compound; symmetry; method; result
HfTi2Mn4Cu9; #2; ML-r2SCAN; spin polarization at EF -8 %
Ca2AsCr2N4; #71; ML-r2SCAN; highest magnetic moment on any atom 1.72 Bohr magnetons
ZnCo4S5; #119; ML-r2SCAN shifted to the HSE06 gap; 589 nm birefringence 0.103
KTlCaCl6; P-31c; ML-r2SCAN + SOC; linear spin-splitting coefficient for holes 0.0000 eV Å
V2SiAuSe9; #67; ML-r2SCAN+rVV10; interband ε2 at 3 eV 8.5
Ra3SrSi8O8N8; #1; ML-r2SCAN; frequency of the strongest IR mode 864 cm^-1
Y2NiOs3Ge4; #115; ML-r2SCAN; Fermi-level density of states 0.469 per eV per atom
SrScMnTiO6; #2; ML-r2SCAN+U; magnetic transition temperature (MFA) 46 K
Rb2Ba2HgSe5; #44; ML-r2SCAN+rVV10; modulus of elasticity 31.9 GPa
Mg2FeMoO6; #143; ML-r2SCAN+U; vibrational free energy F_vib at T = 600 K -31 meV atom⁻¹
W2Ir2PtB5; Imm2; ML-r2SCAN; interband ε2 at 0.5 eV 60
BiScS2; #156; ML-r2SCAN+rVV10; solar absorptance at zero transmittance 53.7 %